formula, symmetry, functional, largest clamped film e31f [C/m²]
Ag2SnTe2Se, "Cmc2_1, #36", ML-r2SCAN meta-GGA, 0.186
Gd3Y2BW4O21, P4mm, ML-r2SCAN meta-GGA, 0.353